Estimates, from a fitted model

Columns: ML-estimated thermal conductivity κ [W/(m K)]; ML-estimated Debye temperature Θ_D [kelvin]; ML-estimated bulk modulus [gigapascals]
Cs3Na3Yb3PSe10 0.75, 161, 26.7
AgMgPO4 1.85, 452, 97
Ag5RbTe3 0.193, 136, 34.6
Fe2Sb4O13 17.1, 550, 191
Cu3Mn2Yb3P11 2.99, 348, 94
Sn2Zn5Sb2As4 2.15, 258, 60
GePt2Se6 4.45, 213, 43.9
TaDySr2O6 2.49, 427, 146
TlFe0.57Cr2.43Te3 0.91, 162, 34.5
Ag3Ti9NdO21 1.68, 466, 162
Fe1.06Te0.76O0.24 2.37, 197, 38.4
Cs0.9Rb0.1EuS2 1.57, 194, 36.6
Pr3Hf2O3F11 1.53, 325, 92
CoLaGe5 16.9, 323, 93
TiSe0.4O0.6 3.64, 445, 149
In3NaGeS7 1.23, 233, 37.7
P21212 Ba5Hf3Cl22 0.69, 191, 25.8
CuCo1.26Sn0.74S4 2.25, 330, 88
LiBiSeO 1.07, 232, 61
Na0.1Rb0.9Cr2H6In3O14 2.36, 326, 39.7
Cd2TmSi2SbAs4 1.60, 243, 64
TlAl3IBr9 0.475, 111, 9.4
Ca0.36Ba0.64F2 2.85, 334, 62